# Output of a DFT surrogate for materials that may not exist

| compound | symmetry | theory | Young's modulus [GPa] |
|---|---|---|---|
| HfC5Ga2 | P-4m2 | ML-GGA-PBEsol | 186 |
| YCo2CP | Cmcm | ML-r²SCAN | 248 |
| CoOs3 | P63/mmc | ML-r²SCAN | 519 |
| Ag8Mg4Hg3ZnP8 | Pm | ML-r²SCAN | 65 |